Machine-learning estimates for materials that may not exist (not calculations)

Calculations on melt-quenched amorphous HfO2-La2O3-Lu2O3-SiO2 (molar ratio 81.1:11.4:2.9:4.6) with ML-r2SCAN+rVV10 (remark: a learned potential made the glass) yield an energy of formation ΔE_f of -3.74 eV atom⁻¹.
Calculations on amorphous Bi47W46Ta7 oxide with ML-r2SCAN+rVV10 (remark: a learned potential made the glass) yield an energy of formation ΔE_f of -2.01 eV atom⁻¹.
With ML-r2SCAN+rVV10, we obtain for amorphous zinc indium gallium oxide (In/(Zn+In+Ga) = 0.34, Ga/(Zn+In+Ga) = 0.18) (remark: a learned potential made the glass) an energy of formation ΔE_f of -1.72 eV atom⁻¹.
Calculations on amorphous Sb52Te23S25 with ML-r2SCAN+rVV10 (remark: a learned potential made the glass) yield an energy of formation ΔE_f of -0.04 eV atom⁻¹.
Calculations on melt-quenched amorphous Se34Si33Sb33 with ML-r2SCAN+rVV10 (remark: a learned potential made the glass) yield an energy of formation ΔE_f of -0.10 eV atom⁻¹.
Calculations on melt-quenched amorphous ZrO2-Ta2O5-HfO2 (molar ratio 69.1:23.5:7.4) with ML-r2SCAN+rVV10 (remark: a learned potential made the glass) yield an energy of formation ΔE_f of -3.41 eV atom⁻¹.
With ML-r2SCAN+rVV10, we obtain for amorphous Hf77Lu23 oxynitride with 36% N (remark: a learned potential made the glass) an energy of formation ΔE_f of -3.00 eV atom⁻¹.
Calculations on amorphous Nb64N36 at 2.261 g/cm³ with ML-r2SCAN+rVV10 (remark: a learned potential made the glass) yield an energy of formation ΔE_f of -0.74 eV atom⁻¹.
Calculations on melt-quenched amorphous SnO2-ZnO-GeO2 (molar ratio 70:18:12) with ML-r2SCAN+rVV10 (remark: a learned potential made the glass) yield an energy of formation ΔE_f of -1.71 eV atom⁻¹.
Calculations on amorphous Al49Ti27Hf24 oxide with ML-r2SCAN+rVV10 (remark: a learned potential made the glass) yield an energy of formation ΔE_f of -3.38 eV atom⁻¹.
Calculations on amorphous C oxynitride with 43% N with ML-r2SCAN+rVV10 (remark: a learned potential made the glass) yield an energy of formation ΔE_f of -1.04 eV atom⁻¹.
Calculations on melt-quenched amorphous Te0.58Al0.32Li0.1O0.93N0.5 with ML-r2SCAN+rVV10 (remark: a learned potential made the glass) yield an energy of formation ΔE_f of -1.36 eV atom⁻¹.
Calculations on melt-quenched amorphous S56Bi44 with ML-r2SCAN+rVV10 (remark: a learned potential made the glass) yield an energy of formation ΔE_f of -0.26 eV atom⁻¹.
Calculations on melt-quenched amorphous Al53C47 (2.583 g/cm3) with ML-r2SCAN+rVV10 (remark: a learned potential made the glass) yield an energy of formation ΔE_f of 0.13 eV atom⁻¹.
Calculations on amorphous Ti46Zr54 with ML-r2SCAN meta-GGA (remark: a learned potential made the glass) yield an energy of formation ΔE_f of 0.15 eV atom⁻¹.
Calculations on melt-quenched amorphous As71Se29 with ML-r2SCAN+rVV10 (remark: a learned potential made the glass) yield an energy of formation ΔE_f of 0.06 eV atom⁻¹.
With ML-r2SCAN+rVV10, we obtain for melt-quenched amorphous BO0.46N0.69 (remark: a learned potential made the glass) an energy of formation ΔE_f of -1.52 eV atom⁻¹.
Calculations on a-Cu71Si19P10 with ML-r2SCAN meta-GGA (remark: a learned potential made the glass) yield an energy of formation ΔE_f of -0.01 eV atom⁻¹.
Calculations on amorphous Al96Y4 oxide with ML-r2SCAN+rVV10 (remark: a learned potential made the glass) yield an energy of formation ΔE_f of -3.26 eV atom⁻¹.
With ML-r2SCAN+rVV10, we obtain for melt-quenched amorphous Ga0.46Zn0.28In0.26O1.36 (remark: a learned potential made the glass) an energy of formation ΔE_f of -1.83 eV atom⁻¹.
With ML-r2SCAN+rVV10, we obtain for melt-quenched amorphous B2O3-Nb2O5 (molar ratio 50:50) (remark: a learned potential made the glass) an energy of formation ΔE_f of -2.67 eV atom⁻¹.
Calculations on amorphous Hf54Si39Al7 oxide with ML-r2SCAN+rVV10 (remark: a learned potential made the glass) yield an energy of formation ΔE_f of -3.36 eV atom⁻¹.
With ML-r2SCAN+rVV10, we obtain for melt-quenched amorphous HfO2/MgO-doped La2O3 (12.6 mol% HfO2 and 7.2 mol% MgO) (remark: a learned potential made the glass) an energy of formation ΔE_f of -3.65 eV atom⁻¹.
With ML-r2SCAN+rVV10, we obtain for melt-quenched amorphous B5C61N23Si11 (1.683 g/cm3) (remark: a learned potential made the glass) an energy of formation ΔE_f of 0.10 eV atom⁻¹.
Calculations on melt-quenched amorphous Ta2O5-La2O3-SiO2 (molar ratio 45.8:23.7:30.5) with ML-r2SCAN+rVV10 (remark: a learned potential made the glass) yield an energy of formation ΔE_f of -3.25 eV atom⁻¹.
Calculations on amorphous Si51Al31B18 oxynitride with 28% N with ML-r2SCAN+rVV10 (remark: a learned potential made the glass) yield an energy of formation ΔE_f of -2.36 eV atom⁻¹.
Calculations on a-Fe53B24Ni23 with ML-r2SCAN meta-GGA (remark: a learned potential made the glass) yield an energy of formation ΔE_f of -0.02 eV atom⁻¹.
With ML-r2SCAN+rVV10, we obtain for amorphous Hf88Sc12 oxynitride with 18% N (remark: a learned potential made the glass) an energy of formation ΔE_f of -3.36 eV atom⁻¹.
Calculations on amorphous Se57Al43 oxynitride with 15% N with ML-r2SCAN+rVV10 (remark: a learned potential made the glass) yield an energy of formation ΔE_f of -1.80 eV atom⁻¹.
Calculations on melt-quenched amorphous Ge45In30Te25 with ML-r2SCAN+rVV10 (remark: a learned potential made the glass) yield an energy of formation ΔE_f of -0.03 eV atom⁻¹.
Calculations on melt-quenched amorphous Se89As11 with ML-r2SCAN+rVV10 (remark: a learned potential made the glass) yield an energy of formation ΔE_f of 0.07 eV atom⁻¹.
Calculations on melt-quenched amorphous B0.57C0.09N0.27H0.07 (3.035 g/cm3) with ML-r2SCAN+rVV10 (remark: a learned potential made the glass) yield an energy of formation ΔE_f of -0.28 eV atom⁻¹.